Note: every value here is a machine-learned estimate of the named method's result; none was calculated or measured. Some random noise has been added.

Note on an interface holding 6.1e14 atoms/cm² of S between silver (001) and polar orthorhombic hafnia-structured hafnium oxide (210) (remark: this method failed a lab check: a work of adhesion's change between two substrates): work of separation with ML-r²SCAN+rVV10 is about 1.0 J m-2.
[ML-r²SCAN] The relaxed separation work for the copper (001)/rock salt-structured tantalum nitride (110) junction incorporating N at a dose of 2.4e14 cm^-2 (remark: not checked against measurements) is 2.09 J m-2.
According to ML-HSE, the binding energy (positive if they attract) (between neutral defects) for the As–Ta complex (As_{Si}–Taᵢ) in diamond cubic Si equals about 0.29 eV.
Modelling the Na interstitial at the plane of contact between Al2Si2O7 and germanium (001) (remark: an idealized interface; a learned potential made the glass) with ML-r²SCAN, one finds that the interface segregation energy (lowest-energy interface site minus semiconductor bulk site) is about -4.2 eV.
The interfacial work of separation for the tungsten (110)/B-terminated dimolybdenum boride (001) stack with 13.1 atoms/nm² of Cl between the layers (remark: not checked against measurements), according to ML-r²SCAN, is about 0.9 J m-2.
Result for a single Mn interstitial at the interface that silicon (001) forms with RuZn3 (relaxed from COD 7007706) (remark: an idealized interface), ML-r²SCAN level, minimum segregation energy (interface minus semiconductor interior, at the most favourable site): about -2.39 eV.
For a system consisting of an extra Zn atom between lattice sites at the buried interface of cobalt monosilicide-covered silicon (110) (remark: an idealized interface), the ML-r²SCAN segregation energy is about -2.75 eV.
The ML-HSE functional places the binding energy (positive if they attract) (between neutral defects) for the B-Sr pair (B_Si–Sr_Si) in zinc blende Si0.5Ge0.5 (an ordered alloy) at about 0.72 eV.
With the ML-r²SCAN functional, the bulk-to-interface transfer energy (dopant energy at the best interface site minus that in the semiconductor) for an interface between erbium monosilicide (CrB type) and germanium (001) containing the Co_i defect (remark: an idealized interface) works out to -1.83 eV.
Next is a vacancy whose nearest neighbours include three Sn in diamond cubic Si with the Pd interstitial attached, where ML-HSE puts the sequential binding energy (energy with which the preformed neutral cluster holds one further neutral interstitial) at 2.1 eV.
Q: What is the ML-HSE E_bind (positive if bound) for neutral defects for Sn on the Ge site complexed with La on the Ge site (Sn(Ge)–La(Ge)) in zinc-blende Si0.5Ge0.5 (chemically ordered alloy)? A: 0.28 eV.
The table lists the ML-HSE complex binding energy (sum of the two neutral formation energies minus that of the neutral pair) for the nearest-neighbour configuration of the H-on-S substitution and a single Mn adatom in single-layer tungsten disulfide as 2.4 eV.
Property: best-site segregation energy; system: Bi on a host lattice site at the buried interface of Nb4N5-covered silicon (001) (remark: an idealized interface); ML-r²SCAN value: -0.9 eV.
In the ML-r²SCAN description of Ga on a host lattice site sitting between the PdGa5 film and the silicon (110) surface (remark: an idealized interface), the dopant segregation energy (best interface site relative to the semiconductor interior, negative if the interface is preferred) is -0.9 eV.
[ML-HSE] The trapping energy (energy released when the neutral cluster binds one more neutral interstitial) for the defect in germanium made by adding one Cr atom in an interstitial position to the dopant-decorated vacancy S4V is about 1.89 eV.
In the case of a defect pair of a selenium-on-nitrogen substitution and a bromine-on-nitrogen substitution (Se_N–Br_N) in BN (F-43m, no. 216), the binding energy Eb for neutral defects (positive means attraction) from ML-HSE is 0.4 eV.
In ML-r²SCAN, the interfacial segregation energy (energy at the preferred interface site, taking the semiconductor interior as zero) associated with one S atom in place of a host Si atom at the plane of contact between zirconium digermanide and SiGe (001) (remark: an idealized interface) is about -1.48 eV.
